Surrogate-model predictions

Formula, Method, Remark, Ideal work of separation [J m⁻²]
TiN(001) on Sc-ended ScB2(11−21) (aluminium diboride structure), ML-r²SCAN+rVV10, "this method has passed no lab check, and failed one on pairs that react", 1.35